Surrogate-model predictions

According to ML-r2SCAN+rVV10, HgCdTe2 (112) [zincblende (110)] covered by P (010) has a work of separation of 0.2 J/m².